Estimated by a model fitted to DFT

compound	space group	system	functional	result
HfZrO4	Pc	As on Hf's site next to interstitial Li, an ordered alloy	ML-estimated HSE06	binding energy Eb for n-type limit, EF = Ec (positive = bound) 0.6 eV
monoclinic hafnium oxide	P21/c, #14	niobium incorporated on the hafnium sublattice adjacent to selenium incorporated on the oxygen sublattice (Nb_Hf–Se_O)	ML-predicted HSE06	binding energy Eb for n-type limit, EF = Ec (positive = bound) 0.68 eV
zinc-blende ZnSe	F-43m	I on Se's site next to N on Se's site	ML-HSE06	binding energy Eb for n-type limit, EF = Ec (positive = bound) 0.49 eV
monoclinic zirconia	P21/c, #14	lithium incorporated on the zirconium sublattice adjacent to niobium incorporated on the zirconium sublattice (Li_Zr–Nb_Zr)	ML-estimated HSE06	binding energy Eb for Li_Zr^-3 + Nb_Zr^0 → (Li_Zr–Nb_Zr)^-3 (positive = bound) 0.17 eV